Si (111) contacted by YB₂; ML-r2SCAN with HSE06 band edges (remark: this method failed a lab check); n-type Schottky barrier height: 0.4 eV
K2NaIrF6 in I4/m; ML-r2SCAN+rVV10; electron band mass: 3 m0
TiAl (101) on a CrGeTe₃ (0001) substrate; ML-r2SCAN+rVV10 (remark: this method failed a lab check); work of separation W_sep: 1.2 J/m2
Sc2N in Pnna; ML-r²SCAN; heat of formation: -1.4 eV atom⁻¹
MgAl₂O₄ (111)/ZnO (101̄0) heterojunction; ML-r2SCAN+rVV10 with HSE06 band edges; VBM of the film relative to the substrate: -0.6 eV
Fe (110)/B-ended MoB₂ (0001) (rhombohedral MoB₂ type); ML-r2SCAN+rVV10 (remark: this method failed a lab check); work of separation W_sep: 4.7 J/m2
Ag1 Bi1 Cr4 O14 in Cm, No. 8, migration of the Ag vacancy, ion charge: 3, path: the easiest; ML-r2SCAN on a learned potential's paths; E_mig: 1.2 eV
Y2CoSn2 in C2/m, (010) surface; ML-r²SCAN; surface formation energy: 1.3 J/m2
RbH (100) on a Ni₃Sn₄ (100) substrate; ML-r2SCAN+rVV10 (remark: this method failed a lab check); work of separation W_sep: 1.3 J/m2
Co2 Ni4 Zn1 in C2/m, No. 12; ML-r²SCAN; unscreened plasma frequency: 5.7 eV
amorphous Si56Te44 oxynitride with 41% N; ML-r²SCAN (remark: a learned potential made the glass); static dielectric constant ε0: 11
CoGa (110) on a PbTe (100) substrate; ML-r2SCAN+rVV10 (remark: this method failed a lab check); work of separation W_sep: 1.1 J/m2
Ac3 Bi1 O6 in Ibam, No. 72, (100) surface, from the bulk band edges; ML-HSE; ionization energy: 4.3 eV
Te₂SO₇ (010)/Si₂CN₄ (100) heterojunction; ML-r2SCAN+rVV10 with HSE06 band edges; VBM of the film relative to the substrate: -1.8 eV
Au3 Be1 Gd2 Zn2 in Pm3̄m, No. 221, (211) surface; ML-r²SCAN; surface formation energy: 1.0 J/m2
β-Ga₂O₃ (2̄01) contacted by Nb₅Si₃; ML-r²SCAN; energy per unit interface area: 0.2 J/m2
Al₀.₆₂Sr₀.₁₆Si₀.₁₄Nb₀.₀₈O₁.₅₇ glass; ML-r2SCAN with HSE06's shift (remark: a learned potential made the glass; this method failed a lab check); estimated Tauc gap energy ET: 4.9 eV
Nb₂NiSe₆ homobilayer; ML-r2SCAN+rVV10 (remark: this method failed a lab check); ideal work of separation: 0.35 J/m2
YMg3SbP2 in R-3m; ML-r2SCAN+rVV10; estimated VBM–CBM gap: 0.5 eV
Ca1 Rh4 Zr3 in R3̄m, No. 166; ML-r²SCAN; B0: 132 GPa
YNiSb (100)/InSb (100) heterojunction, fit 2; ML-r2SCAN+rVV10 with HSE06 band edges; VBM of the film relative to the substrate: 0.2 eV
glassy Fe₀.₇B₀.₁₇Ni₀.₁₃; ML-r²SCAN (remark: a learned potential made the glass; the modulus is about 15% above a fully relaxed glass's); Young's modulus: 163 GPa
Ni1 Si3 in Cmce, No. 64, (110) surface; ML-r²SCAN; work function φ: 4.8 eV
Ag1 Br4 Na1 Pd1 in I4̄, No. 82; ML-r2SCAN+U+rVV10; electron band mass: 1.9 m0
Cu2 O14 Sr9 Zn4 in C2/m, No. 12; ML-HSE; high-frequency dielectric constant: 3.6
Ag2 Cs3 F9 in Cm, No. 8; ML-r²SCAN; static dielectric constant: 6.4
B2 O6 Sc1 Y1 in P1̄, No. 2, T = 300 K; ML-r²SCAN; lattice thermal conductivity κ_pure of isotopically pure material: 7 W m-1 K-1
Ba2OF2 in C2/c; ML-r²SCAN; heat of formation: -3.5 eV atom⁻¹
AlBe on amorphous HfO2; ML-r²SCAN (remark: a learned potential made the glass; this method failed a lab check); effective work function (EWF): 3.5 eV
W, dilute-limit Se incorporation; ML-r²SCAN; dissolution energy from the elemental solute: 3.0 eV
Al3Ga3Ag2Sb4Te4 in P-4m2; ML-HSE06, on the structure from HSEsol; electronic contribution to the relative permittivity at the HSE06 level: 10
β-(Al₀.₁₂₅Ga₀.₈₇₅)₂O₃/β-Al₀.₇₅In₀.₅Ga₀.₇₅O₃, (010) orientation, at the in-plane lattice constant of β-Al₀.₇₅Ga₁.₂₅O₃; an ML model of a dielectric-dependent hybrid + spin-orbit coupling (remark: this method failed a lab check); CBM of the second layer relative to the first layer: -0.4 eV